ML estimates (not calculations):

[an ML model of a dielectric-dependent hybrid + spin-orbit coupling] β-Al0.75Ga1.25O3/β-Al1.5Ga0.5O3 on β-Al0.25In0.25Ga1.5O3(−201) (remark: this method failed a lab check): VBM of β-Al0.75Ga1.25O3 relative to β-Al1.5Ga0.5O3 = 0.25 eV
[ML-r2SCAN meta-GGA] PdSi9 (R-3m): shear elastic modulus = 58 GPa
[ML-r²SCAN+rVV10] amorphous Zn–Si–W–In–O (22.1 at.% Zn, 9.5 at.% Si, 5.1 at.% W, 2.8 at.% In and 60.6 at.% O) (remark: a learned potential made the glass): Young's modulus E = 75 GPa
[ML-r²SCAN+rVV10] silver(111)–tin disulfide monolayer interface: work of separation without relaxation = 0.88 J/m²
[ML-r²SCAN+rVV10] BaAuScSe3 (P21/m): predicted band-gap energy = 0.31 eV
[ML-r²SCAN+rVV10] amorphous Ti–Ge–Ta–O (20.6 at.% Ti, 7.8 at.% Ge, 4.2 at.% Ta and 67.4 at.% O) (remark: a learned potential made the glass): Young's modulus E = 97 GPa
[ML-r²SCAN+rVV10] In2Ga4S9(0 0 1) surface (P-4n2): ionization potential (IP) = 6.06 eV
[ML-r²SCAN with HSE06's shift] amorphous La38Zr34Nb28 oxide (remark: a learned potential made the glass; this method failed a lab check): predicted Tauc optical gap = 4.65 eV